Calculated results with some random noise added

## monoclinic HfO₂ (P2₁/c), Sr atom occupying a Hf lattice site next to a S atom occupying an O lattice site
approximate HSE06 hybrid DFT results
transition level above valence band (0/-2): 2.59 eV